{"compound": "Nb8Ag6SbAu18", "space_group": "No. 156", "method": "ML-r²SCAN", "spectral reflectance R(λ) at 650 nm [%]": 62.0}
{"compound": "Fe3Cu2O5", "space_group": "No. 84", "method": "ML-r2SCAN+U", "elastic modulus [GPa]": 74}
{"compound": "NaKO", "space_group": "No. 62", "method": "ML-r²SCAN", "vibrational free energy F_vib at T = 600 K [meV atom⁻¹]": -130}
{"compound": "CuCrTiO4", "space_group": "P31m", "method": "ML-r2SCAN+U", "volume magnetization μ0M [T]": 0.003}
{"compound": "ZnY4S7", "space_group": "No. 8", "method": "ML-r²SCAN", "polaron binding energy for holes [meV]": 75}
{"compound": "Mg2Rb3H9", "space_group": "No. 167", "method": "ML-r2SCAN shifted to the HSE06 gap", "long-wavelength index of refraction": 1.68}
{"compound": "C8F10ScLiO10", "space_group": "No. 2", "method": "ML-r2SCAN+rVV10 shifted to the HSE06 gap", "RI at 589 nm": 1.53}
{"compound": "Hg3OI4", "space_group": "No. 198", "system": "temperature: 300 K", "method": "ML-r²SCAN", "lattice heat conductivity [W/m-K]": 0.37}